Values estimated by a neural network.

Ti2AlC/CdTe(001) Schottky junction
functional: ML-DFT-r2SCAN
interface energy: -0.21 J m⁻²

Ir2Si on CdS(000-1)
functional: ML-DFT-r2SCAN
interface energy: 1.20 J m⁻²

ZrSi on AlN(000-1)
functional: ML-DFT-r2SCAN
interface energy: 2.29 J m⁻²

Cr3Si on 6H-SiC(000-1)
functional: ML-DFT-r2SCAN
interface energy: 2.78 J m⁻²

VPt3 on GaP(110)
functional: ML-DFT-r2SCAN
interface energy: 0.52 J m⁻²

YSe/β-Ga2O3(-201) Schottky junction
functional: ML-DFT-r2SCAN
interface energy: -3.52 J m⁻²

AgZn/Ga2AsP(001) Schottky junction
functional: ML-DFT-r2SCAN
interface energy: 0.81 J m⁻²

ErBi/InP(100) Schottky junction
functional: ML-DFT-r2SCAN
interface energy: -0.28 J m⁻²

WIr/GaSb(100) Schottky junction
functional: ML-DFT-r2SCAN
interface energy: 1.08 J m⁻²

ScPd2Ga on GaN(0001)
functional: ML-DFT-r2SCAN
interface energy: 0.87 J m⁻²

CaMg2/O-terminated diamond(110) Schottky junction
functional: ML-DFT-r2SCAN
interface energy: -2.31 J m⁻²

Ni5Ga3 on BAs(001)
functional: ML-DFT-r2SCAN
interface energy: 1.02 J m⁻²